# ML estimates for known or invented materials (not calculations)

compound; symmetry; theory; remark; r2SCAN band gap before spin-orbit correction [eV]
Cr₂TiO₈; P2₁3; ML-r2SCAN; -; 2.4
Ba₄Li₂O; I4mm; ML-r2SCAN; -; 0.3
PdAl₂F₈; P2₁/c; ML-r2SCAN; -; 2.2
Fr₂Te₃Pd₄Se₃; R3̄m; ML-r2SCAN; -; 0.8
CaSn₂S₅; P1̄; ML-r2SCAN; -; 1.2
S₁₅H₁₀N₄O₂; P1̄; ML-r2SCAN; -; 2.7
Si₂₄H₁₆At₂Cu₂I₂O₂; P1̄; ML-r2SCAN; -; 1.1
Tl₃NbSe₃S; R3m; ML-r2SCAN; -; 2.1
YBeZn₃Bi₃Te₁₀; P2₁; ML-r2SCAN; -; 1.1
CsKMg₂Sb₂; P4mm; ML-r2SCAN; -; 1.5
SrAl₂O₄; Cmcm; ML-r2SCAN; -; 4.7
Na₂InPSe₄; I4̄; ML-r2SCAN; -; 1.8
Na₃Zn₂SnF₉; P3̄m1; ML-r2SCAN; -; 3.4
Cs₄TlCl₆; P4/mnc; ML-r2SCAN; -; 0.5
NdBi₃O₄Br₄; Amm2; ML-r2SCAN; 4f levels left out; 2.7
KY₂NbO₆; C2/m; ML-r2SCAN; -; 4.2